Surrogate-model predictions

With estimated HSE06, we obtain for the Li_Al substitutional defect paired with one Li atom in place of a host Al atom at nearest-neighbour distance in corundum (Al2O3) a defect-pair binding energy for Li_Al(0) + Li_Al(+1) → Li_Al–Li_Al(+1) of 1.21 eV.

Calculations on a complex of Li at an interstitial site and an interstitial Si atom at nearest-neighbour separation in α-quartz SiO2 with ML-predicted HSE06 yield a binding energy associated with Li_i(+1) + Si_i(+2) → Li_i–Si_i(+3) of -1.76 eV.

Calculations on a complex of the silicon vacancy and a Li_i interstitial in 4H-SiC with ML-HSE06 (remark: shallow levels aren't counted) yield a (-1/-2) level measured from the valence band maximum of 2.04 eV.

With surrogate HSE06, we obtain for the Zn monovacancy and a single In vacancy on neighbouring sites in InGaZnO4 [P2/m] (an ordered alloy) a fixed-charge binding energy for v_In(0) + v_Zn(-2) → v_In–v_Zn(-2) of 0.77 eV.

With surrogate HSE06, we obtain for manganese replacing a hafnium atom next to scandium at a hafnium site in monoclinic HfO2 a binding energy (positive if they attract) (Fermi level at the host's own trapped hole's level) of 0.14 eV.

With surrogate r2SCAN, we obtain for Ni in interstitial configuration in charge state +1 in diamond a migration barrier of 0.43 eV.

Calculations on O on the S sublattice in the first coordination shell of one Si atom in place of a host S atom in zinc-blende ZnS with surrogate HSE06 yield an energy lowering upon pairing, O_S(0) + Si_S(+2) → O_S–Si_S(+2) of 0.53 eV.

Calculations on an interstitial Mn atom as a nearest neighbour of P on the As sublattice in cubic GaAs with ML-estimated HSE06 yield a stabilization energy of the pair in P_As(0) + Mn_i(0) → P_As–Mn_i(0) of 0.15 eV.

With estimated HSE06, we obtain for the first-neighbour pair formed by Hf at a site normally held by Ga and the O_N substitutional defect in wurtzite GaN a pair binding energy for a Fermi level at mid-gap of -0.52 eV.

With estimated HSE06, we obtain for the Cd_B substitutional defect directly beside the K_i defect in hexagonal BN a binding energy of the complex formed via Cd_B(0) + K_i(+1) → Cd_B–K_i(+1) of 0.99 eV.

With ML-HSE06, we obtain for Br(i)^-1 in CdTe (zinc-blende) an activation energy for migration of 0.84 eV.

Calculations on the Zr-on-W substitution as a nearest neighbour of the Zr_W substitutional defect in bulk 2H-WSe2 with ML-HSE06 yield an equilibrium binding energy at the valence band's top of 0.33 eV.